This document contains no calculations or measurements, only machine-learned estimates of what each named method would give. Some random noise has been added.

Property: complex binding energy (sum of the two neutral formation energies minus that of the neutral pair); system: a pair of adjacent defects in Cu2O (Pn-3m) comprising the Li interstitial and substitutional Na on the Cu site; surrogate HSE06 value: 1.8 eV.
The surrogate HSE06 value of the neutral-pair binding energy (positive when the pair is more stable than its separate neutral parts) for an interstitial Co atom and a substitutional F atom side by side in diamond is about 7.3 eV.
Surrogate HSE06 predicts the defect-pair binding energy (all species neutral, positive for attraction) for the Ta_i defect immediately neighbouring a single Hf atom replacing In in crystalline InGaZnO4, with Ga and Zn ordered in rows to be -0.8 eV.
For a system consisting of a complex of the Hf_i defect and the Ru-on-W substitution at nearest-neighbour separation in WSe2 (P63/mmc), the surrogate HSE06 binding energy (neutral pair relative to its separate neutral parts, positive if bound) is about 1.9 eV.
For one Si atom in place of a host Al atom with In substituting for Al as its nearest neighbour in Al2O3 (R-3c), surrogate HSE06 gives the neutral-pair binding energy (positive when the pair is more stable than its separate neutral parts) as 1.4 eV.
